{"formula": "CdGa/SiO2 stack", "xc": "ML-DFT (r2SCAN)", "remark": "a learned potential made the glass; this method failed a lab check", "effective work function [eV]": 3.9}